Estimates, from a fitted model

For each compound: ML-estimated formation enthalpy [eV/atom]; ML-estimated thermal conductivity [W/mK]
Cs₂NiF₆ (cesium nickel fluoride) (space group Fm3̄m) | -2.3, 1.01
Rb₂PdI₄ (rubidium palladium iodide) | -1.1, 0.80
IrO₅Ta | -1.9, 7.3
Ti-Ru-Sn compound TiRu₂Sn | -0.65, 10.1
Mn₀.₈Zn₀.₂O (manganese zinc oxide) | -2.0, 5.4
NiNb2(H4O3)6 | -1.3, 1.40
Sr5Ga2F16 | -3.8, 1.83
ZrPbXe2F10 | -2.2, 0.86
Cs₃P (cesium phosphide) (space group P6₃/mmc) | -0.38, 0.492
RbGaF₄ (rubidium gallium fluoride) | -3.1, 2.55
SrSe₃ (strontium selenide) | -1.1, 1.16
Ca-Os compound CaOs₂ | -0.03, 14.4
Ba9Bi2O12 | -2.5, 0.85
MoN₀.₆₈₆O₀.₂₉₄ | -0.70, 16.1
CaPb₃Br₈ (calcium lead bromide) | -1.3, 0.383
RbMgP (rubidium magnesium phosphide) | -0.80, 3.57